SrLaY$_2$Cu$_4$Ru$_4$ [P$\bar{3}$m1, #164] | ML-DFT (r2SCAN) | plasma energy 2.9 eV
SrRh$_6$PtP$_3$ [P2/m, #10] | ML-DFT (r2SCAN) | plasma energy 2.9 eV
Y3Rh4Zn [R-3m] | ML-DFT (r2SCAN) | plasma energy 4.3 eV
Sr$_3$Sc$_3$ZnSnPt [P$\bar{4}$, #81] | ML-DFT (r2SCAN) | plasma energy 1.7 eV